compound & symmetry & theory & K$_0$ [GPa] \\
\hline
Ca$_2$GaCu$_3$Si$_4$ & P$\bar{4}$m2 & ML-r2SCAN & 93 \\
Mn$_2$Pd$_3$Pt$_7$ & P$\bar{3}$m1 & ML-r2SCAN & 214 \\
Ta$_6$CN$_2$ & Pbcn & ML-r2SCAN & 298 \\
Ti2FeCo5Si2 & P4/mbm & ML-r2SCAN & 206 \\
Th$_2$Sn$_2$SiTe & Ama2 & ML-r2SCAN & 76 \\
MgZr(PO4)2·4H2O & P-1 & ML-r2SCAN & 46.9 \\
La$_2$SO$_6$ & P2$_1$/c & ML-r2SCAN & 93 \\
CrV$_2$F$_4$ & C2/m & ML-r2SCAN & 60 \\
SrNi$_3$Pd$_6$Rh$_3$S$_{16}$ & P4/mmm & ML-r²SCAN+rVV10 & 116 \\
Nb$_7$Ga$_{12}$ & P$\bar{1}$ & ML-PBEsol & 147 \\
Mg3BeV16O44 & P21 & ML-r2SCAN & 30.9 \\
K2Ag2SnTe4 & P1 & ML-r²SCAN+rVV10 & 20.9 \\
Mo15Si5N4 & P2/m & ML-r2SCAN & 281 \\
(PH$_4$)Br·3HF & R3 & ML-r²SCAN+rVV10 & 10.4 \\
Y$_5$Sc$_8$AsSe$_{12}$ & R3m & ML-r2SCAN & 86 \\
Mg$_5$In$_9$Pd$_{28}$Au$_6$ & P2$_1$/m & ML-r2SCAN & 144 \\